Values estimated by a neural network for materials that may not exist (not calculations):

Within ML-r2SCAN, the cadmium tin diphosphide (110) surface (space group Pna2_1) is found to have an ionization energy of 5.32 eV.
Within ML-HSE06, a-Se0.32Ge0.28Si0.15Sb0.13S0.12 (remark: a learned potential made the glass) is found to have an estimated band gap Eg excluding band-tail states of 1.80 eV.
Within ML-r2SCAN with HSE06 band edges, a scandium substitutional on magnesium in ordered Mg0.25Zn0.75Se (space group P-43m) (growth conditions giving the lowest defect formation energy) (remark: further charges may be stable) is found to have an energy of defect formation with the Fermi level at the gap centre of 0.43 eV.
A silicon substitutional on aluminum in AlCa3P3 (space group Pnma) was studied in ML-HSE06 (remark: further charges may be stable), where its ε(+/0) − Ev equals 1.51 eV.
the SrHf0.5Ti0.5O3/YScO3 heterojunction grown on KNbO3(001) was studied in an ML model of a dielectric-dependent hybrid + spin-orbit coupling (remark: this method failed a lab check), where its VBM of the first layer relative to the second layer equals -0.20 eV.
AlLi3Cs2O4 (space group Ibam) was studied in ML-r2SCAN, where its estimated band gap equals 4.75 eV.
Within ML-r2SCAN+rVV10, Sr2TiO4(001) (I4/mmm)/HfO2(110) (Fm-3m) (remark: this method failed a lab check) is found to have a work of separation (WoS) of 1.73 J/m2.
amorphous C17Se66S17 was studied in ML-r2SCAN+rVV10 (remark: a learned potential made the glass), where its elastic modulus equals 12.1 GPa.